## non-crystalline As5S61Te27Ge7
ML-r2SCAN with HSE06's shift results
remark: a learned potential made the glass; this method failed a lab check
estimated Tauc gap: 1.19 eV

## Cu2F24Ni4Pu3 (P4_2/mnm)
ML-DFT-HSE06 results
estimated band gap: 3.10 eV